Machine-learning estimates, not calculations

crystal  theory  work of separation [J/m²]
Cmcm LaRh(111) on Fm-3m Co2FeGa(100)  ML-estimated r2SCAN+rVV10  3
film of Pm-3n Nb3Ge(100) on I4/mmm In(001)  ML-estimated r2SCAN+rVV10  2.6